Estimated by a model fitted to DFT

ML-HSE06 predicts that a pair made of B replacing C and N in an interstitial position in 3C-CSi in F-43m, no. 216 has an E_bind (isolated defects minus complex) for B_C^+ + N_i^2+ -> (B_C–N_i)^3+ of 3.22 eV. surrogate HSE06 gives a pair made of N replacing O and an O vacancy in monoclinic HfO2 in P2_1/c, no. 14 an E_bind (isolated defects minus complex) for neutral pair from neutral constituents of 2.88 eV. estimated HSE06 predicts that a pair made of Ge replacing Al and N in an interstitial position in corundum (Al2O3) has an E_bind (isolated defects minus complex) for Ge_Al^+ + N_i^0 -> (Ge_Al–N_i)^+ of 0.12 eV. ML-HSE06 predicts that a pair made of Sb on a lattice site and Li in an interstitial position in diamond cubic Si in Fd-3m, no. 227 has an E_bind (isolated defects minus complex) for neutral pair from neutral constituents of -0.1 eV. ML-predicted HSE06 predicts that C on Ge's site next to Mo on Ge's site in rutile GeO2 in P42/mnm has an E_bind (isolated defects minus complex) for E_F at midgap of 0.77 eV. ML-estimated HSE06 gives a pair made of As replacing Si and Be replacing Si in alpha-quartz O2Si an E_bind (isolated defects minus complex) for As_Si^+ + Be_Si^- -> (As_Si–Be_Si)^0 of 1.55 eV. surrogate HSE06 predicts that a pair made of antisite As on the In sublattice and Ti replacing Ga in CuAu-I ordered As2GaIn in P-4m2, no. 115 (alloy in an ordered configuration) has an E_bind (isolated defects minus complex) for As_In^2+ + Ti_Ga^+ -> (As_In–Ti_Ga)^3+ of -0.48 eV. ML-estimated HSE06 predicts that a pair made of Ca replacing Zr and a Zr self-interstitial in monoclinic O2Zr has an E_bind (isolated defects minus complex) for Ca_Zr^2- + Zr_i^2+ -> (Ca_Zr–Zr_i)^0 of 1.33 eV. ML-predicted HSE06 predicts that a pair made of Cl replacing Se and Sc replacing Zn in zinc-blende SeZn in F-43m, no. 216 has an E_bind (isolated defects minus complex) for neutral pair from neutral constituents of 0.08 eV. surrogate HSE06 predicts that a pair made of Nb replacing Zn and H in an interstitial position in indium gallium zinc oxide (InGaZnO4) in P2/m, no. 10 (alloy in an ordered configuration) has an E_bind (isolated defects minus complex) for Nb_Zn^+ + H_i^+ -> (Nb_Zn–H_i)^2+ of -0.17 eV. ML-estimated HSE06 predicts that Re on Ca's site next to interstitial Ni in CaF2 in Fm-3m has an E_bind (isolated defects minus complex) for E_F at midgap of 0.5 eV. ML-estimated HSE06 gives a pair made of Al replacing B and O replacing N in h-BN an E_bind (isolated defects minus complex) for Al_B^0 + O_N^0 -> (Al_B–O_N)^0 of 2.38 eV. ML-estimated HSE06 gives a pair made of Te replacing O and Li in an interstitial position in sinoite (N2OSi2) an E_bind (isolated defects minus complex) for Te_O^0 + Li_i^+ -> (Te_O–Li_i)^+ of 0.45 eV. ML-estimated HSE06 predicts that a pair made of Y replacing Ga and vanadium in an interstitial position in cubic AsGa has an E_bind (isolated defects minus complex) for E_F at the CBM of 0.25 eV. ML-predicted HSE06 gives a pair made of P replacing O and an O self-interstitial in tetragonal rutile O2Sn an E_bind (isolated defects minus complex) for P_O^3+ + O_i^+ -> (P_O–O_i)^4+ of 3.45 eV. estimated HSE06 gives a pair made of N replacing O and Zr replacing Mg in rock-salt MgO an E_bind (isolated defects minus complex) for neutral pair from neutral constituents of 4.25 eV. surrogate HSE06 predicts that a pair made of C replacing O and Cr in an interstitial position in hafnium zirconium oxide (HfZrO4) in Pc, no. 7 (alloy in an ordered configuration) has an E_bind (isolated defects minus complex) for C_O^2- + Cr_i^+ -> (C_O–Cr_i)^- of 1.39 eV. estimated HSE06 predicts that Ge on W's site next to Zn on W's site in 2H-WS2 in P63/mmc has an E_bind (isolated defects minus complex) for E_F at the VBM of 0.31 eV. estimated HSE06 gives B on La's site next to interstitial Co in hexagonal La2O3 in P-3m1 an E_bind (isolated defects minus complex) for B_La^0 + Co_i^- -> (B_La–Co_i)^- of 1.54 eV. ML-HSE06 gives Hf on Sn's site next to interstitial K in α-SnO in P4/nmm an E_bind (isolated defects minus complex) for neutral pair from neutral constituents of 0.08 eV. ML-HSE06 gives As on O's site next to a vacancy of Ga in β-Ga2O3 in C2/m an E_bind (isolated defects minus complex) for As_O^+ + V_Ga^3- -> (As_O–V_Ga)^2- of 2.81 eV. ML-HSE06 predicts that a pair made of Fe replacing Be and a Be vacancy in bromellite (BeO) has an E_bind (isolated defects minus complex) for Fe_Be^- + V_Be^2- -> (Fe_Be–V_Be)^3- of -0.69 eV. ML-HSE06 gives a pair made of As replacing Si and K in an interstitial position in zinc-blende GeSi (alloy in an ordered configuration) an E_bind (isolated defects minus complex) for E_F at the CBM of 0.13 eV. ML-estimated HSE06 gives a pair made of C replacing O and Ni in an interstitial position in zincite (OZn) an E_bind (isolated defects minus complex) for C_O^0 + Ni_i^2+ -> (C_O–Ni_i)^2+ of 1 eV.